Estimated by a model fitted to DFT

Formula; Space group; Case; Functional; Result
diamond (carbon); -; substitutional O atom next to a C self-interstitial (O_{C}–Cᵢ); ML-estimated hybrid DFT (HSE06); binding energy (positive if they attract) (O_C(+1) + C_i(+1) → O_C–C_i(+2)) 3.81 eV
alpha-alumina; -; Nb substitutional on Al next to interstitial Li (Nb_{Al}–Liᵢ); ML-predicted hybrid DFT (HSE06); binding energy (positive if they attract) (between neutral defects) 1.98 eV
rhombohedral lanthanum aluminate; R-3c; La vacancy next to an O self-interstitial (V_{La}–Oᵢ); ML-estimated hybrid DFT (HSE06); binding energy (positive if they attract) (v_La(-1) + O_i(0) → v_La–O_i(-1)) 2.42 eV
monoclinic ZrO2; P21/c; In on Zr's site next to La on Zr's site; surrogate hybrid DFT (HSE06); binding energy (positive if they attract) (In_Zr(0) + La_Zr(0) → In_Zr–La_Zr(0)) 1.27 eV
zinc-blende InP; F-43m; Al on In's site next to Sn on In's site; estimated hybrid DFT (HSE06); binding energy (positive if they attract) (between neutral defects) -0.02 eV
beta-gallium oxide; -; C substitutional on O next to a Ge substitutional on Ga (C_{O}–Ge_{Ga}); surrogate hybrid DFT (HSE06); binding energy (positive if they attract) (between neutral defects) 1.39 eV
cubic boron arsenide; -; Mo substitutional on B next to interstitial F (Mo_{B}–Fᵢ); ML-hybrid DFT (HSE06); binding energy (positive if they attract) (between neutral defects) 2.21 eV
Si2N2O; Cmc21; Sn on Si's site next to interstitial H; estimated hybrid DFT (HSE06); binding energy (positive if they attract) (Sn_Si(-2) + H_i(-1) → Sn_Si–H_i(-3)) -0.81 eV
w-aluminum nitride; -; B substitutional on Al next to a Mn substitutional on Al (B_{Al}–Mn_{Al}); surrogate hybrid DFT (HSE06); binding energy (positive if they attract) (B_Al(0) + Mn_Al(+1) → B_Al–Mn_Al(+1)) 0.33 eV
zincblende gallium phosphide; -; Be substitutional on Ga next to an O substitutional on P (Be_{Ga}–O_{P}); estimated hybrid DFT (HSE06); binding energy (positive if they attract) (between neutral defects) 2.29 eV
monoclinic hafnium oxide; -; Li substitutional on Hf next to a Lu substitutional on Hf (Li_{Hf}–Lu_{Hf}); ML-hybrid DFT (HSE06); binding energy (positive if they attract) (Fermi level at mid-gap) -0.5 eV
4H-silicon carbide; P6₃mc; Se substitutional on C next to a Ti substitutional on Si (Se_{C}–Ti_{Si}); ML-estimated hybrid DFT (HSE06); binding energy (positive if they attract) (Se_C(0) + Ti_Si(0) → Se_C–Ti_Si(0)) 1.33 eV
IGZO; P2/m; Ag substitutional on In next to a Be substitutional on In (Ag_{In}–Be_{In}), an ordered alloy; ML-hybrid DFT (HSE06); binding energy (positive if they attract) (Ag_In(-1) + Be_In(0) → Ag_In–Be_In(-1)) 0.66 eV
β-Si3N4; P63/m; Sc on Si's site next to a vacancy of N; estimated hybrid DFT (HSE06); binding energy (positive if they attract) (Sc_Si(-1) + v_N(+3) → Sc_Si–v_N(+2)) 3.1 eV
cubic yttrium oxide; Ia-3; C substitutional on O next to a Zr substitutional on Y (C_{O}–Zr_{Y}); ML-estimated hybrid DFT (HSE06); binding energy (positive if they attract) (C_O(+2) + Zr_Y(+1) → C_O–Zr_Y(+3)) 0.12 eV
ZB gallium arsenide; -; Ge substitutional on Ga next to a La substitutional on Ga (Ge_{Ga}–La_{Ga}); estimated hybrid DFT (HSE06); binding energy (positive if they attract) (between neutral defects) 0.06 eV
ordered Hf₀.₅Zr₀.₅O₂; Pc; C substitutional on Hf next to a Sb substitutional on Hf (C_{Hf}–Sb_{Hf}), an ordered alloy; ML-estimated hybrid DFT (HSE06); binding energy (positive if they attract) (C_Hf(0) + Sb_Hf(+1) → C_Hf–Sb_Hf(+1)) 0.62 eV
CuAu-I ordered In₀.₅Ga₀.₅As; -; W substitutional on Ga next to interstitial H (W_{Ga}–Hᵢ), an ordered alloy; ML-estimated hybrid DFT (HSE06); binding energy (positive if they attract) (W_Ga(+1) + H_i(+1) + e⁻ → W_Ga–H_i(+1)) 0.05 eV
zinc telluride; F-43m; C substitutional on Zn next to a Fe substitutional on Zn (C_{Zn}–Fe_{Zn}); ML-estimated hybrid DFT (HSE06); binding energy (positive if they attract) (C_Zn(-2) + Fe_Zn(0) → C_Zn–Fe_Zn(-2)) 0.25 eV
c-indium oxide; -; Si substitutional on O next to an O self-interstitial (Si_{O}–Oᵢ); surrogate hybrid DFT (HSE06); binding energy (positive if they attract) (between neutral defects) 2.8 eV
wurtzite gallium nitride; P6₃mc; interstitial Cu next to interstitial H (Cuᵢ–Hᵢ); ML-estimated hybrid DFT (HSE06); binding energy (positive if they attract) (Cu_i(+1) + H_i(-1) → Cu_i–H_i(0)) 1.28 eV
rutile tin dioxide; -; Ga substitutional on Sn next to a Li substitutional on Sn (Ga_{Sn}–Li_{Sn}); estimated hybrid DFT (HSE06); binding energy (positive if they attract) (Ga_Sn(-1) + Li_Sn(-2) → Ga_Sn–Li_Sn(-3)) -0.23 eV
alpha-quartz germanium dioxide; -; F substitutional on O next to interstitial Cl (F_{O}–Clᵢ); estimated hybrid DFT (HSE06); binding energy (positive if they attract) (F_O(-1) + Cl_i(-1) → F_O–Cl_i(-2)) 0.33 eV
cubic scandium oxide; -; Zn substitutional on Sc next to interstitial Cu (Zn_{Sc}–Cuᵢ); estimated hybrid DFT (HSE06); binding energy (positive if they attract) (Zn_Sc(+1) + Cu_i(+2) → Zn_Sc–Cu_i(+3)) 0.41 eV
cuprite cuprous oxide; -; Na substitutional on Cu next to a Ta substitutional on Cu (Na_{Cu}–Ta_{Cu}); ML-predicted hybrid DFT (HSE06); binding energy (positive if they attract) (Na_Cu(0) + Ta_Cu(+1) → Na_Cu–Ta_Cu(+1)) 0.23 eV
alpha-quartz silica; -; C substitutional on O next to an O self-interstitial (C_{O}–Oᵢ); ML-predicted hybrid DFT (HSE06); binding energy (positive if they attract) (C_O(-2) + O_i(-2) → C_O–O_i(-4)) -2.24 eV
diamond cubic Si; Fd-3m; Be on Si's site next to Pt on Si's site; ML-estimated hybrid DFT (HSE06); binding energy (positive if they attract) (between neutral defects) 2.36 eV
2H-molybdenum disulfide; P6₃/mmc; Cl substitutional on S next to an Y substitutional on Mo (Cl_{S}–Y_{Mo}); ML-hybrid DFT (HSE06); binding energy (positive if they attract) (Cl_S(+1) + Y_Mo(-1) → Cl_S–Y_Mo(0)) 1.01 eV
zincblende Si₀.₅Ge₀.₅; -; Ga substitutional on Si next to interstitial Co (Ga_{Si}–Coᵢ), an ordered alloy; ML-predicted hybrid DFT (HSE06); binding energy (positive if they attract) (Ga_Si(-1) + Co_i(+1) → Ga_Si–Co_i(0)) 0.41 eV
magnesium oxide; Fm-3m; In substitutional on Mg next to a Sc substitutional on Mg (In_{Mg}–Sc_{Mg}); ML-hybrid DFT (HSE06); binding energy (positive if they attract) (In_Mg(0) + Sc_Mg(+1) → In_Mg–Sc_Mg(+1)) 0.09 eV
zincblende zinc sulfide; -; Ge substitutional on Zn next to interstitial K (Ge_{Zn}–Kᵢ); surrogate hybrid DFT (HSE06); binding energy (positive if they attract) (Fermi level at mid-gap) 0.21 eV
hafnium silicate; I4₁/amd; Na substitutional on Hf next to an O vacancy (Na_{Hf}–V_{O}); ML-estimated hybrid DFT (HSE06); binding energy (positive if they attract) (Na_Hf(-1) + v_O(+2) → Na_Hf–v_O(+1)) 1.81 eV